Machine-learning estimates, not calculations

[surrogate r2SCAN meta-GGA] nickel disilicide [No. 225], migration of the Li_Ni–V_Ni pair, fluorite-type: migration barrier = 3.24 eV
[ML-HSE06 hybrid DFT] InGaZnO4 [P2/m], La on In's site next to a vacancy of O, an ordered alloy: Eb (isolated defects minus complex) for p-type limit, EF = Ev = -0.01 eV
[estimated HSE06 hybrid DFT] monoclinic HfO2 [P21/c], N on O's site next to a vacancy of Hf (remark: shallow levels aren't counted): (2-/+) level relative to the valence band maximum = 2.68 eV
[ML-estimated HSE06 hybrid DFT] gallium nitride, Re dopant on a Ga site neighboring an Al dopant on a Ga site (Re_Ga–Al_Ga): Eb (isolated defects minus complex) for Al_Ga (q = 0) + Re_Ga (q = +2) → (Al_Ga-Re_Ga) (q = +2) = -0.04 eV
[ML-predicted HSE06 hybrid DFT] SrTiO3 [I4/mcm], Re migration by the interstitial mechanism, tetragonal, charge +2: migration barrier = 2.07 eV
[ML-estimated r2SCAN meta-GGA] Ga2O3 [C2/m], As migration by the interstitial mechanism, β-phase, charge +1: migration barrier = 0.55 eV
[ML-HSE06 hybrid DFT] low quartz (silica), Si vacancy neighboring a Sn dopant on a Si site (V_Si–Sn_Si): Eb (isolated defects minus complex) for EF = Ev + Eg/2 = 2.23 eV
[ML-HSE06 hybrid DFT] monoclinic zirconium dioxide [No. 14], C at an interstitial site neighboring a Zr vacancy (C_i–V_Zr): Eb (isolated defects minus complex) for neutral pair from neutral constituents = 9.54 eV
[ML-HSE06 hybrid DFT] 4H-SiC [P63mc], Ag on C's site next to interstitial F (remark: shallow levels aren't counted): (+/2+) level relative to the valence band maximum = 0.5 eV
[surrogate HSE06 hybrid DFT] zinc-blende Si0.5Ge0.5, Si vacancy neighboring a Sc dopant on a Si site (V_Si–Sc_Si), ordered arrangement of the alloy atoms: Eb (isolated defects minus complex) for Sc_Si (q = -1) + V_Si (q = 0) → (Sc_Si-V_Si) (q = -1) = 0.37 eV
[ML-estimated HSE06 hybrid DFT] alpha-Al2O3 [R-3c], C on Al's site next to Cd on Al's site (remark: shallow levels aren't counted): (2+/3+) level relative to the valence band maximum = 0.13 eV
[ML-predicted HSE06 hybrid DFT] boron nitride [No. 194], migration of the Pd interstitial, hexagonal, singly positive: migration barrier = 0.17 eV